Estimated by a model fitted to DFT

compound, symmetry, system, method, result
SnO2, -, "Ti interstitial in charge state +1, rutile", ML-estimated r2SCAN, activation energy for migration 1.01 eV
wurtzite AlN, -, Mg_Al-N_i complex, ML-HSE06, neutral-state association energy 2.57 eV
beta-Si3N4, P63/m, gallium replacing a silicon atom next to interstitial oxygen, ML-HSE06, "binding energy, neutral complex from neutral partners 0.49 eV"
cuprite Cu2O, -, Br_O-Cl_O pair, ML-estimated HSE06, "energy lowering upon pairing, Br_O(+1) + Cl_O(+1) → Br_O–Cl_O(+2) -0.38 eV"